Estimated by a model fitted to DFT

* β-Ga2O3, Nb substituting for Ga in the first coordination shell of Fe occupying one Ga site: surrogate HSE06 binding energy for Fe_Ga(0) + Nb_Ga(+1) → Fe_Ga–Nb_Ga(+1) 0.25 eV
* zinc-blende GaAs, Mg-on-Ga substitution immediately neighbouring a single Cu atom replacing Ga: ML-predicted HSE06 association energy for Cu_Ga(0) + Mg_Ga(-1) → Cu_Ga–Mg_Ga(-1) 0.07 eV
* 4H-SiC, complex of N substituting for C and Pt occupying one Si site at nearest-neighbour separation: ML-HSE06 pair binding energy for a Fermi level at mid-gap 1.23 eV
* monoclinic ZrO2, Mn atom occupying a Zr site paired with a Zn_Zr substitution: ML-predicted HSE06 pair binding energy for a Fermi level at the host's own trapped hole's level 0.04 eV